Estimates, from a fitted model

compound | ML-estimated compression modulus [GPa]
F$_{2}$: 4.01
Pt$_{3}$Er$_{7}$: 76
YbSr2Bi2: 36.2
PbZnO$_{3}$: 155
ZnBrF (space group P4/nmm): 35.2
Ge$_{0.9}$Sn$_{0.1}$H$_{2}$: 13.7
MnMg$_{4}$: 47.2
Ti$_{6}$SiRuN$_{4}$: 222